{"formula": "a-Ga₁₆Sb₁₄Se₄₅S₂₅", "xc": "ML-r²SCAN+rVV10", "remark": "a learned potential made the glass", "elastic modulus (E) [GPa]": 22.6}
{"formula": "Al0.875Ga0.125Sb/In0.625Al0.375As0.8125Sb0.1875 on GaSb(001)", "xc": "ML-HSE06+SOC", "remark": "this method failed a lab check", "CBM of the second layer relative to the first layer [eV]": -0.92}
{"formula": "amorphous Si39As13Se48", "xc": "an ML model of a learned potential", "mass density (ρ) [g/cc]": 3.30}
{"formula": "BiMnF₆", "sg": "P2₁/m", "case": "temp. 300 K", "xc": "ML-r²SCAN+U", "κ_L (isotopically pure) [W/m·K]": 1.37}
{"formula": "ScZrRuZn", "sg": "P4mm", "xc": "ML-r²SCAN+rVV10", "heat of formation [eV atom⁻¹]": -0.53}
{"formula": "BaSrSn", "sg": "Pnma", "case": "(101) surface", "xc": "an ML model of the study of adsorption in HSE06+D4 (starting from r²SCAN's structures)", "adsorption energy E_ads of CO calculated using HSE06 with the D4 dispersion correction [eV]": -1.18}
{"formula": "Pt₂In₂O₇", "sg": "Pmn2₁", "case": "temp. 300 K", "xc": "ML-r²SCAN+U", "κ_L (isotopically pure) [W/m·K]": 10.3}
{"formula": "Cs₈SrCa₃I₁₂Cl₄", "sg": "Immm", "xc": "ML-r²SCAN+rVV10", "hole effective mass m_h* [m_e]": 2.89}
{"formula": "amorphous 90.1BaO-9.9B₂O₃ (mol%)", "xc": "ML-r²SCAN+rVV10", "remark": "a learned potential made the glass", "formation energy per atom [eV atom⁻¹]": -2.87}
{"formula": "TbCoSn₂", "sg": "P2₁/m", "case": "neutral cobalt vacancy (VCo), Co-rich", "xc": "ML-DFT-r2SCAN", "defect formation energy [eV]": 0.11}
{"formula": "VW₂Mo₂(40-1) surface", "sg": "C2/m", "xc": "ML-DFT-r2SCAN", "work function Φ [eV]": 4.19}
{"formula": "NaH₂PTe₄·H₂Te", "sg": "Pna2₁", "xc": "ML-DFT-r2SCAN", "shear modulus μ [GPa]": 4.25}
{"formula": "MgV₃O₈", "sg": "C2/c", "xc": "ML-GW (G₀W₀@r²SCAN)", "estimated band-gap energy [eV]": 1.95}
{"formula": "Y₃Ga₂Ge₂", "sg": "C2/m", "xc": "ML-DFT-r2SCAN", "compression modulus [GPa]": 79}
{"formula": "Mg₂Ti₃O₈", "sg": "C2/m", "xc": "ML-DFT-r2SCAN", "shear modulus μ [GPa]": 61}
{"formula": "a-LaO₀.₆₈₉N₀.₅₄₁", "xc": "ML-r²SCAN+rVV10", "remark": "a learned potential made the glass", "mass density (ρ) [g/cc]": 6.03}
{"formula": "CuBSeS", "sg": "Cc", "case": "Cr on Cu's site", "xc": "ML-DFT-HSE06", "remark": "further charges may be stable", "trap level E_t − E_v (0/1+) [eV]": 0.74}
{"formula": "β-(AlₓGa₁₋ₓ)₂O₃ (x = 0.25)/β-Al₀.₂₅In₀.₂₅Ga₁.₅O₃ interface, pseudomorphic on β-In₀.₂₅Ga₁.₇₅O₃(010)", "xc": "an ML model of a dielectric-dependent hybrid+SOC", "remark": "this method failed a lab check", "CBM of the second layer relative to the first layer [eV]": -0.42}
{"formula": "CsSmS₂", "sg": "R-3m", "xc": "ML-HSEsol", "optical permittivity ε_opt": 4.53}
{"formula": "In₀.₂₅Al₀.₆₈₇₅Ga₀.₀₆₂₅As/AlAs₁₋ₓSbₓ (x = 0.5) interface, pseudomorphic on InP(001)", "xc": "ML-HSE06+SOC", "remark": "this method failed a lab check", "CBM of the second layer relative to the first layer [eV]": 0.13}
{"formula": "BaTe", "sg": "Fm-3m", "case": "(100) surface", "xc": "ML-DFT-r2SCAN", "ionisation energy [eV]": 4.53}
{"formula": "MgMnGe", "sg": "Pnma", "case": "(101) surface", "xc": "ML-RPBE", "RPBE adsorption energy of H [eV]": -0.32}
{"formula": "amorphous Pt63In37 oxide", "xc": "ML-r²SCAN+rVV10", "remark": "a learned potential made the glass", "elastic modulus (E) [GPa]": 90}
{"formula": "Sc2ZnIn2", "sg": "Amm2", "xc": "ML-DFT-r2SCAN", "compression modulus [GPa]": 74}
{"formula": "BaZr₂Co₃PtAl₂", "sg": "P4/nmm", "xc": "ML-DFT-r2SCAN", "compression modulus [GPa]": 59}
{"formula": "K₂MgSnO₄", "sg": "I-4", "xc": "ML-DFT-r2SCAN", "r2SCAN-BTE orientationally averaged lattice thermal conductivity at 300 K in the isotopically pure limit [W/m·K]": 2.05}
{"formula": "Ra6GdSc2Bi3O18", "sg": "R-3", "xc": "ML-DFT-HSE06", "estimated band-gap energy [eV]": 2.91}
{"formula": "amorphous 65.5SiO₂-10.1P₂O₅-8.9Al₂O₃-15.5TiO₂ (mol%)", "xc": "ML-r²SCAN+rVV10", "remark": "a learned potential made the glass", "elastic modulus (E) [GPa]": 65}
{"formula": "TmMoO4Br", "sg": "C2/m", "xc": "ML-DFT-HSE06", "optical permittivity ε_opt": 3.57}
{"formula": "AgPbBiTe₃", "sg": "P3m1", "xc": "ML-r²SCAN+rVV10", "hole effective mass m_h* [m_e]": 0.38}
{"formula": "Ni₇Ir₃Si₄", "sg": "C2/m", "xc": "ML-DFT-PBEsol", "shear modulus μ [GPa]": 86}
{"formula": "Pt₂Mg₃", "sg": "P-3m1", "case": "neutral platinum vacancy (VPt), Pt-rich", "xc": "ML-DFT-r2SCAN", "defect formation energy [eV]": 1.86}